Neither calculated nor measured, every value below is a machine-learned model's estimate of what the named method would find. Some random noise has been added.

Within the ML-estimated DFT (r2SCAN) approximation, the interfacial work of separation (both surfaces relaxed, impurity retained by the one that binds it more strongly) for the In(101)/TiSi₂(010) (C54 type) interface after the addition of O at a coverage of 0.44 ML (remark: not checked against measurements) takes the value about 0.8 J m-2.
With ML-estimated hybrid DFT (HSE06), the binding energy (positive if they attract) (between neutral defects) for Bi on Ge's site next to interstitial W in zinc-blende SiGe (F-43m, an ordered alloy) is 0.05 eV.
ML-estimated hybrid DFT (HSE06) predicts the E$_{bind}$ for neutral defects (positive means attraction) for Hf on Ti's site next to Pt on Ti's site in anatase TiO2 (I41/amd) to be 0.4 eV.
Applied to a substitutional Mg atom sitting between the NbB film and the Si(001) surface (remark: an idealized interface), ML-estimated DFT (r2SCAN) gives the best-site segregation energy (interface minus semiconductor interior) as -3.1 eV.
